Estimates for ideal, clean interfaces

compound	theory	remark	result
Pt3Sn(111) on CaTiO3(001) (orthorhombic perovskite structure)	surrogate r²SCAN+rVV10	this method failed a lab check: a work of adhesion's change between two substrates	interfacial cleavage energy 0.9 J/m^2
TmIn3(110) (Pm-3m) on a HfSe2(0001) (P-3m1) substrate	surrogate r²SCAN+rVV10	this method failed a lab check: work of separation	work of separation (WoS) 0.9 J/m^2
W(110) (Im-3m) on an YI3(0001) (R-3) substrate	surrogate r²SCAN+rVV10	this method failed a lab check: work of separation	work of separation (WoS) 0.3 J/m^2
Tm(0001) (P63/mmc) on a LiTl(100) (Pm-3m) substrate	surrogate r²SCAN+rVV10	-	work of separation (WoS) 2 J/m^2
KAlF4(001) (P4/mbm) on a CaSO4(010) (Cmcm) substrate	surrogate r²SCAN+rVV10	-	work of separation (WoS) 0.2 J/m^2
CsPbCl3(100) (Pm-3m) on a Ba2OTe(001) (P4/nmm) substrate	surrogate r²SCAN+rVV10	-	work of separation (WoS) 0.4 J/m^2
Pd4S(100) (P-421c) on a Ti3Al(0001) (P63/mmc) substrate	surrogate r²SCAN+rVV10	-	work of separation (WoS) 5 J/m^2
Zr3Al3C5(0001) (P63/mmc) on a Ni3Ge(111) (Pm-3m) substrate	surrogate r²SCAN+rVV10	-	work of separation (WoS) 3.3 J/m^2
Im-3m Nb(110) on Pm-3m VIr3(110)	surrogate r²SCAN+rVV10	-	work of separation (WoS) 6 J/m^2
Fm-3m K2SnCl6(100) on Pa-3 MgTe2(100)	surrogate r²SCAN+rVV10	-	work of separation (WoS) 0.3 J/m^2
PrMg(111) (Pm-3m) on a SrSb2O6(11-20) (P-31m) substrate	surrogate r²SCAN+rVV10	this method failed a lab check: work of separation	work of separation (WoS) 3.9 J/m^2
SrO-terminated SrTiO3(001)/Ce(111) interface	surrogate r²SCAN+rVV10	this method failed a lab check: a work of adhesion's change between two substrates	interfacial cleavage energy 1.6 J/m^2
LiPd(0001) (P-6m2) on a Mo3Ge(100) (Pm-3n) substrate	surrogate r²SCAN+rVV10	-	work of separation (WoS) 3.2 J/m^2
HfB2(11-20) (P6/mmm) on a Ca3Ti2O7(110) (Cmc21) substrate	surrogate r²SCAN+rVV10	this method failed a lab check: work of separation	work of separation (WoS) 2.5 J/m^2
Zn2V2O7(110) (C2/m) on a Te(10-10) (P3121) substrate	surrogate r²SCAN+rVV10	-	work of separation (WoS) 0.3 J/m^2
Ta2B(101) (I4/mcm) on a CoGe(001) (C2/m) substrate	surrogate r²SCAN+rVV10	-	work of separation (WoS) 4.9 J/m^2
Nb2B3(111) (Cmcm) on a Re(10-11) (P63/mmc) substrate	surrogate r²SCAN+rVV10	-	work of separation (WoS) 5 J/m^2
NiTiO3(0001) (R-3) on a Na3As(0001) (P63/mmc) substrate	surrogate r²SCAN+rVV10	-	work of separation (WoS) 2 J/m^2
CaCN2(11-20) (R-3m) on a Ca3PN(110) (Pm-3m) substrate	surrogate r²SCAN+rVV10	-	work of separation (WoS) 0.9 J/m^2
ScAl3(111) (Pm-3m) on a NbIr3(110) (Pm-3m) substrate	surrogate r²SCAN+rVV10	-	work of separation (WoS) 4.8 J/m^2
V(110) (Im-3m) on a SiO2(001) (I-42d) substrate	surrogate r²SCAN+rVV10	this method failed a lab check: work of separation	work of separation (WoS) 3.1 J/m^2
InTe(100) (Fm-3m) on a Ga(100) (Cmce) substrate	surrogate r²SCAN+rVV10	-	work of separation (WoS) 0.8 J/m^2
AlGaN2(100) (Pmc21) [wurtzite (11-20)] on a ZnO(10-10) (P63mc) substrate	surrogate r²SCAN+rVV10	-	work of separation (WoS) 2.1 J/m^2
LaCuOSe(100) (P4/nmm) on a GaAs(110) (F-43m) substrate	surrogate r²SCAN+rVV10	-	work of separation (WoS) 0.6 J/m^2